# Values estimated by a neural network for possibly hypothetical materials (not simulated directly)

* Na3Ge2PSe8 (P-421c): ML-r2SCAN+rVV10 bulk modulus 22 GPa